These calculated values have been blurred a little, so none is exact

With approximate HSE06, we obtain for a fluorine interstitial beside boron substituting for carbon in 4H-SiC (space group P63mc) a ε(0/-2) measured down from the conduction band edge of 0.79 eV.

With approximate HSE06, we obtain for Fe(i), q = +2 in SnO2 (space group P42/mnm) (rutile, unpaired electrons: 4) (remark: In r2SCAN, at the highest saddle, a mostly filled level lies 0.29 eV above the host's conduction edge, so with that method's gap the defect may not hold this charge there) an energy barrier for diffusion (excluding formation) (along [0 0 1]) of 0.09 eV.

Calculations on Ta at a site normally held by W and P on the Se sublattice on neighbouring sites in 2H-WSe2 (space group P63/mmc) with approximate HSE06 yield a binding energy (positive if they attract) (P_Se(0) + Ta_W(-1) → P_Se–Ta_W(-1)) of -0.3 eV.

Calculations on Au occupying one Si site and interstitial Li side by side in silicon with approximate HSE06 yield a binding energy of the complex formed via Au_Si(-1) + Li_i(+1) + 2 e⁻ → Au_Si–Li_i(-2) of 1.11 eV.